Estimates for ideal, clean interfaces

crystal & theory & work of separation [J/m²] \\
\hline
P4/mbm V3B2(201) on Pnma SrNbO3(100) & surrogate r2SCAN+rVV10 & 3 \\
Pt$_2$Ge$_3$ (201) [Pnma] on Ta$_2$Se (001) [P4/nmm] & surrogate r2SCAN+rVV10 & 0.67 \\